Machine-learning estimates, not calculations

Crystal; Space group; Case; Functional; Result
rutile SnO2; P42/mnm; interstitial Cr beside an extra, interstitial C atom; ML-predicted HSE06; binding energy of the pair in charge state +1 1.68 eV
bulk 2H-MoS2; -; one Y atom in place of a host Mo atom immediately neighbouring a single H interstitial; estimated HSE06; binding energy (attraction positive) for Y_Mo(-2) + H_i(+1) → Y_Mo–H_i(-1) 1.26 eV
diamond cubic Si; Fd-3m; Al on Si's site next to Bi on Si's site; ML-predicted HSE06; reaction energy gain for Al_Si(-1) + Bi_Si(+1) → Al_Si–Bi_Si(0) 0.67 eV
polar orthorhombic HfO2; -; Al on Hf's site next to interstitial Na; ML-predicted HSE06; binding energy (positive if they attract) (Al_Hf(-1) + Na_i(+1) → Al_Hf–Na_i(0)) 0.9 eV
3C-SiC; F-43m; phosphorus replacing a carbon atom beside substitutional lutetium on the carbon sublattice; ML-predicted HSE06; binding energy at E_F = the valence band's top -0.87 eV
α-Al2O3; -; interstitial K atom as a nearest neighbour of O at an interstitial site; ML-predicted HSE06; energy released by the reaction K_i(+1) + O_i(0) → K_i–O_i(+1) 0.39 eV
wurtzite GaN; -; 1NN complex of Y at a site normally held by Ga with one Fe atom in place of a host Ga atom; estimated HSE06; binding energy at E_F = the valence band's top 0.13 eV
α-quartz SiO2; -; Sc_Si-C_i complex; ML-predicted HSE06; binding energy at E_F = the valence band's top 1.53 eV
wurtzite AlN; -; substitutional Sn on the Al sublattice paired with interstitial Mn; estimated HSE06; binding energy (positive if they attract) (Sn_Al(0) + Mn_i(0) → Sn_Al–Mn_i(0)) 0.87 eV
zincblende Si₀.₅Ge₀.₅; -; complex formed by Au at the Ge position and a vanadium interstitial, an ordered alloy; ML-estimated DFT-HSE06; binding energy (positive if they attract) (Fermi level at the conduction band's bottom) 1.39 eV
HfZrO4; Pc; F_O-Ge_Hf complex, an ordered alloy; ML-estimated HSE06; binding energy (positive if they attract) (F_O(+1) + Ge_Hf(0) → F_O–Ge_Hf(+1)) 0.3 eV